Estimated by a model fitted to DFT

Within ML-estimated r2SCAN+rVV10, trigonal La2O3 (0001)/RbHoO2 (10-11) is found to have a work of separation of 0.72 J/m². SrSn (111)/ScRh3 (110) was studied in ML-estimated r2SCAN+rVV10, where its work of separation equals 2.87 J/m². Within ML-estimated r2SCAN+rVV10, BeO (11-20)/SiO2 (101) (I-42d) is found to have a work of separation of 1.6 J/m². Within ML-estimated r2SCAN+rVV10, InBi (001)/Si2CN4 (100) (remark: this method failed a lab check: work of separation) is found to have a work of separation of 0.52 J/m². Within ML-estimated r2SCAN+rVV10, Ta2N (10-10)/TmAu (110) is found to have a work of separation of 3.06 J/m². BaCeO3 (001)/SiC (110) (F-43m) was studied in ML-estimated r2SCAN+rVV10, where its work of separation equals 2.32 J/m². Within ML-estimated r2SCAN+rVV10, Mg (0001)/PdAs2 (111) is found to have a work of separation of 2 J/m². WN (10-12)/Ti3AlC (100) was studied in ML-estimated r2SCAN+rVV10, where its work of separation equals 4.77 J/m². Within ML-estimated r2SCAN+rVV10, NdPt2 (111)/ZrSe2 (0001) (remark: this method failed a lab check: work of separation) is found to have a work of separation of 1.49 J/m². Within ML-estimated r2SCAN+rVV10, Ni3Sn4 (001)/KPrO2 (0001) (remark: this method failed a lab check: work of separation) is found to have a work of separation of 0.45 J/m². P21/m NbSe3(001) on P-4m2 InGaP2(100) [zincblende (110)] was studied in ML-estimated r2SCAN+rVV10 (remark: this method failed a lab check: work of separation), where its work of separation equals 0.51 J/m². CoSi (111)/Ti2O (0001) was studied in ML-estimated r2SCAN+rVV10, where its work of separation equals 5.48 J/m². Within ML-estimated r2SCAN+rVV10, Sr2Ge (001)/MgTe (11-20) is found to have a work of separation of 0.75 J/m². Zr(0001) on BaWO4(101) (scheelite structure) was studied in ML-estimated r2SCAN+rVV10 (remark: this method failed a lab check: a work of adhesion's change between two substrates), where its work of separation equals 1.01 J/m². Within ML-estimated r2SCAN+rVV10, Bi (01-12)/KErTe2 (10-14) (remark: this method failed a lab check: work of separation) is found to have a work of separation of 0.49 J/m². PbZrO3 (001)/VFeSb (100) was studied in ML-estimated r2SCAN+rVV10, where its work of separation equals 1.69 J/m².